All results below come from a machine-learned surrogate that estimates what the named method would give; none is a calculation or measurement. Some random noise has been added.

Based on ML-predicted DFT (r2SCAN), the relaxed film-substrate work of separation for Si-terminated X1 oxyorthosilicate-structured La2SiO5(010) covered first with an amount of silicon equivalent to 3/4 ML and then with Cu(111) (remark: not checked against measurements) is estimated at about 0.22 J/m^2.
In this work, the segregation energy (dopant energy at the best interface site minus that inside the semiconductor) for chromium at an interstitial site at an interface site in the Na (bcc)/Ge(110) stack (remark: an idealized interface) at the ML-predicted DFT (r2SCAN) level is -0.9 eV.
The ML-predicted DFT (r2SCAN) data give the segregation energy (minimum dopant energy over interface sites minus its energy within the semiconductor) for one nickel atom in an interstitial position sitting between the WNi4 film and the Si(111) surface (remark: an idealized interface) as -1.6 eV.
We consider K(110) bonded to C-terminated ζ-Fe2N-structured W2C(110) with hydrogen at 1.83 monolayer coverage in between (remark: not checked against measurements), for which the ML-predicted DFT (r2SCAN) work of separation after relaxation is 1.3 J/m^2.
With exchange and correlation described by ML-predicted DFT (r2SCAN), the bulk-to-interface segregation energy for the CaGe/Si(100) interface with one niobium atom in an interstitial position (remark: an idealized interface) is -0.99 eV.
Next is the boron–carbon complex (B<sub>In</sub>–C<sub>O</sub>) in bixbyite indium sesquioxide (Ia-3), where ML-predicted hybrid DFT (HSE06) puts the complex binding energy for neutral pair from neutral constituents (energy cost of separating the pair) at 0.8 eV.
The interfacial work of separation (both surfaces relaxed, impurity retained by the one that binds it more strongly) for Al3Sc(111) on delafossite-structured PtCoO2(01-12) with fluorine at 0.62 monolayer coverage where the two meet (remark: this method has passed no lab check, and failed one on pairs that react), according to ML-predicted r2SCAN+rVV10, is 1.6 J/m^2.
